Estimates from a network trained on simulations for real and hypothetical materials.

ML-r²SCAN with HSE06's shift predicts that amorphous Zr68Ti18Se14 (remark: a learned potential made the glass; this method failed a lab check) has a predicted band gap energy by the Tauc method of 2.71 eV.
ML-r²SCAN with HSE06's shift gives Hf–Al–O–N glass (25.2 at.% Hf, 11.8 at.% Al, 52.9 at.% O and 10.1 at.% N) (remark: a learned potential made the glass; this method failed a lab check) a predicted band gap energy by the Tauc method of 4.29 eV.